Formula	Space group	System	Method	Remark	Result
orthorhombic La$_{4}$GeS$_{8}$	Pnma	temp. 300 K	ML-DFT (r2SCAN)	-	κ$_{L}$ (isotopically pure) 1.62 W m⁻¹ K⁻¹
tetragonal Ba$_{3}$InSe$_{4}$Br	I4/mcm	Ga substitutional on In (Ga$_\text{In}$)	ML-r²SCAN+rVV10 with HSE06 band edges	further charges may be stable	ε(1+/0) − E$_{v}$ 0.19 eV
melt-quenched amorphous Zr–Ta–O (28 at.% Zr, 4.6 at.% Ta and 67.4 at.% O)	-	-	ML-r²SCAN+rVV10	a learned potential made the glass	E-modulus 134 GPa
MgZn3H12Ru2	P21/c	-	ML-DFT (r2SCAN)	-	incompressibility 51.4 GPa
monoclinic Rb$_{2}$Ge$_{3}$Br$_{8}$	C2/m	vacancy on the Rb sublattice (V$_\text{Rb}$)	ML-hybrid DFT (HSE06)	further charges may be stable	ε(0/1-) − E$_{v}$ 0.62 eV
SrMg(100) deposited on AlGaN$_{2}$(010) [wurtzite (10-10)]	-	-	ML-r²SCAN+rVV10 with HSE06 band edges	this method failed a lab check	n-SBH 1.97 eV
rhombohedral Cd$_{5}$Te$_{4}$Se	R3m	-	ML-r²SCAN+rVV10	-	average lattice thermal conductivity κ$_{L}$ at 300 K without isotope scattering (Boltzmann transport equation, r2SCAN) 3.3 W m⁻¹ K⁻¹
monoclinic LiBi(HfO$_{3}$)$_{2}$	C2/c	-	ML-hybrid DFT (HSE06)	-	predicted band gap 4.39 eV
KAlO2	Ibam	-	ML-DD-RSH-CAM with spin-orbit coupling	-	predicted band gap 8.24 eV
In0.0625Al0.9375As0.0625P0.9375/Al0.1875Ga0.8125P on GaAs(001)	-	-	ML-HSE06+SOC	this method failed a lab check	conduction band lineup (Al$_{0.1875}$Ga$_{0.8125}$P measured from In$_{0.0625}$Al$_{0.9375}$As$_{0.0625}$P$_{0.9375}$) 0.22 eV
PbZrO$_{3}$/BiInO$_{3}$ heterojunction, coherently strained to (001)-oriented BaZr$_{0.75}$Sn$_{0.25}$O$_{3}$	-	-	an ML model of a dielectric-dependent hybrid+SOC	this method failed a lab check	conduction band lineup (BiInO$_{3}$ measured from PbZrO$_{3}$) -0.12 eV
Pb(111) on Hf-ended SrHfO3(010) (orthorhombic perovskite structure)	-	-	ML-r²SCAN+rVV10 with HSE06 band edges	-	n-SBH 2.46 eV
rhombohedral Rh$_{2}$Sb$_{3}$	R$\bar{3}$c	-	ML-DFT (r2SCAN)	-	predicted band gap 0.00 eV
TaP4O12	C2/c	at 300 K	ML-DFT (r2SCAN)	-	κ$_{L}$ (isotopically pure) 1.62 W m⁻¹ K⁻¹
Ba$_{0.5}$Ca$_{0.5}$SnO$_{3}$/K$_{0.5}$Ag$_{0.5}$SbO$_{3}$ heterojunction, coherently strained to (001)-oriented K$_{0.5}$Ag$_{0.5}$SbO$_{3}$	-	-	an ML model of a dielectric-dependent hybrid+SOC	this method failed a lab check	conduction band lineup (K$_{0.5}$Ag$_{0.5}$SbO$_{3}$ measured from Ba$_{0.5}$Ca$_{0.5}$SnO$_{3}$) -2.23 eV
rhombohedral Sr$_{3}$Ca$_{5}$	R$\bar{3}$m	-	ML-DFT (r2SCAN)	-	formation energy per atom 0.04 eV per atom